# Neural-network predictions for materials that may not exist (not calculations)

At the ML-r²SCAN+rVV10 level, Cl4 Ga1 Li1 [P212121] shows a transverse sound velocity of 1.71 km/s. According to ML-DFT-r2SCAN, Fe1 Mg1 Nb1 [P21212] has a transverse sound velocity of 2.88 km/s.